formula  symmetry  functional  combined IR intensity of all vibrational modes [km/mol]
Mn2As4PdPtO16  P21/m, #11  ML-r2SCAN+U and HSE06  17213
Mg$_2$Sb$_3$CrS$_8$  R-3m  ML-r2SCAN and HSE06  7959